Surrogate-model predictions

According to ML-predicted HSE06, a defect pair of a nitrogen interstitial defect and antisite arsenic on the boron sublattice in cubic BAs has an E_b (> 0 is attractive) for neutral defects of 1.55 eV. At the estimated HSE06 level, a defect pair of substitutional magnesium and substitutional cadmium in cubic diamond (C) shows an E_b (> 0 is attractive) for Cd_C^{0} + Mg_C^{+} → (Cd_C–Mg_C)^{+} of 7.18 eV. At the ML-estimated HSE06 level, a defect pair of an oxygen vacancy defect and a tellurium-for-oxygen substitution in corundum (Al2O3) (remark: shallow levels aren't counted) shows a (-/0) charge transition level above the VBM of 7.34 eV. At the surrogate HSE06 level, Sc on Ga's site next to interstitial K in CuAu-I ordered InGaAs2 [P-4m2] (an ordered alloy) shows an E_b (> 0 is attractive) for n-type limit, E_F = E_c of 0.12 eV. According to ML-predicted HSE06, a defect pair of a sodium interstitial defect and an aluminum-for-silicon substitution in 4H-SiC has an E_b (> 0 is attractive) for neutral defects of 3.61 eV. At the estimated HSE06 level, a defect pair of a silicon-for-hafnium substitution and a nickel-for-hafnium substitution in m-HfO2 shows an E_b (> 0 is attractive) for Ni_Hf^{3-} + Si_Hf^{2-} → (Ni_Hf–Si_Hf)^{5-} of -0.46 eV. At the estimated HSE06 level, a defect pair of an yttrium-for-zirconium substitution and a magnesium-for-zirconium substitution in m-ZrO2 (remark: shallow levels aren't counted) shows a (-/0) charge transition level below the CBM of 4.22 eV. At the surrogate HSE06 level, a defect pair of a copper interstitial defect and an antimony-for-germanium substitution in rutile GeO2 shows an E_b (> 0 is attractive) for neutral defects of 0.32 eV. According to ML-estimated HSE06, interstitial Fe next to interstitial Li in diamond cubic Si [Fd-3m] has an E_b (> 0 is attractive) for Fe_i^{+} + Li_i^{+} → (Fe_i–Li_i)^{2+} of -0.25 eV. At the ML-predicted r²SCAN level, Sn migration by the interstitial mechanism in MgO [Fm-3m] (rock-salt, charge 0) shows a migration barrier of 0.63 eV. At the ML-predicted r²SCAN level, barium diffusing interstitially in garnet Y3Al5O12 [Ia-3d, cubic] (doubly positive) shows a migration barrier of 1.27 eV. According to ML-predicted HSE06, In migration by the interstitial mechanism in ZnTe [F-43m] (zinc-blende, charge +3) has a migration barrier of 1.22 eV. At the estimated HSE06 level, a defect pair of a phosphorus-for-silicon substitution and an iron-for-hafnium substitution in zircon-type HfSiO4 shows an E_b (> 0 is attractive) for neutral defects of 5.66 eV. At the ML-estimated HSE06 level, Ge on Ga's site next to Lu on Zn's site in InGaZnO4 [P2/m] (an ordered alloy) shows an E_b (> 0 is attractive) for neutral defects of -0.27 eV. According to ML-predicted HSE06, Pd migration by the interstitial mechanism in Ga2O3 [C2/m] (β-phase, charge +2) has a migration barrier of 0.95 eV. At the ML-HSE06 level, tungsten diffusing interstitially in zinc blende GaAs [F-43m, cubic] (singly positive) shows a migration barrier of 1.11 eV.